At the ML model of a dielectric-dependent hybrid+SOC level, β-AlGaO3/β-Al0.75Ga1.25O3 on β-Al0.5Ga1.5O3(−201) (remark: this method failed a lab check) shows an E_v(β-AlGaO3) - E_v(β-Al0.75Ga1.25O3) of -0.07 eV.
According to ML-r2SCAN+rVV10, a Li(110) (Im-3m)/Cu2ZnSiTe4(001) (I-42m) junction (remark: this method failed a lab check) has a W_sep of 1.46 J/m².
According to ML-r2SCAN on a learned potential's paths, sulfur vacancy migration in NbS8Sc4 [R-3m] (path: the easiest) has a barrier height for migration of 1.44 eV.
At the ML-HSE06+SOC level, GaSb/In0.875Al0.125As on GaAs(001) (remark: this method failed a lab check) shows an E_v(GaSb) - E_v(In0.875Al0.125As) of 0.91 eV.
At the ML-r2SCAN and r2SCAN+rVV10 level, BaS6 [Pbca] shows a static dielectric constant κ of 8.6.
At the ML-r2SCAN+rVV10 level, a-Ge24In22Te54 (remark: a learned potential made the glass) shows a formation energy per atom (E_form) of -0.13 eV atom⁻¹.
At the ML-DFT-r2SCAN level, BaNi3P2 [C2/m] shows a G-modulus of 39.2 GPa.
At the ML-r2SCAN+rVV10 level, I4/mmm In(001) on Pm-3m NiAl(110) (remark: this method failed a lab check) shows a W_sep of 1.72 J/m².
According to ML-RPBE, the (110) surface of SrNi5Si3 [Cmcm] has an adsorption energy of H2O calculated with the RPBE functional of -0.57 eV.
At the ML-r2SCAN+rVV10 with HSE06 band edges level, C2/c LuNbO4(010) on Fm-3m SrO(100) shows an E_v(LuNbO4) - E_v(SrO) of -1.55 eV.
At the ML-r2SCAN+rVV10 level, a-In4Sb68Te28 (remark: a learned potential made the glass) shows a mass density of 6.10 g/cc.
At the ML-r2SCAN+rVV10 level, Cu7Pt9Si7Y2 [C2/m] shows a predicted electronic band gap of 0.00 eV.
According to ML-DFT-HSE06, C4H16Cl4N2O2Pb(010) surface [P2_1/c] (from the bulk band edges) has an E_vac − E_VBM of 6.63 eV.
At the ML-r2SCAN+rVV10 on a learned potential's paths level, migration of the bromine interstitial in Br5Hg2K [P2_1/m] (ion charge: -1, path: the easiest) shows a barrier height for migration of 0.36 eV.
At the ML-r2SCAN+rVV10 level, a V8N(110) (P4_2/mnm)/SiC(110) (F-43m) junction (remark: this method failed a lab check) shows a W_sep of 4.71 J/m².
At the ML-r2SCAN+rVV10 with HSE06 band edges level, O_Li in Li2MoN2 [P6_3/mmc] (remark: further charges may be stable) shows a charge-state transition level (0/−1) referenced to the VBM of 0.40 eV.
At the ML-DFT-r2SCAN level, Pd alloyed with Pb (T = 800 K) shows a GB segregation free energy of -0.32 eV.
According to ML-r2SCAN+rVV10, Cu3Au(111) deposited on Ta2B(101) (CuAl2 type) (remark: this method failed a lab check) has a W_sep of 3.76 J/m².
At the ML-DFT-r2SCAN level, BaMg2P2(102) surface [I4/mmm] shows a surface energy of 0.65 J/m².
At the ML-r2SCAN+rVV10 on a learned potential's paths level, sulfur vacancy migration in Bi2S6Se3 [R-3m] (path: the easiest) shows a barrier height for migration of 0.83 eV.
According to ML-r2SCAN+rVV10, a-S52Si27Te21 (remark: a learned potential made the glass) has a tensile modulus of 12.8 GPa.
At the ML-r2SCAN+rVV10 with HSE06 band edges level, Va_Se in SeSr6Te5 [C2/m] (in the growth limit that most favours this defect) (remark: further charges may be stable) shows a defect formation energy at mid-gap of -0.35 eV.
At the ML-DFT-r2SCAN level, Ag6ZnIn [P4/mmm] shows a plasma frequency ω_p of 8.00 eV.
At the ML-DFT-r2SCAN level, As2S2Sr5 [Pmc2_1] shows a κ_L (avg., isotopically pure, 300 K, r2SCAN-BTE) of 1.30 W/(m K).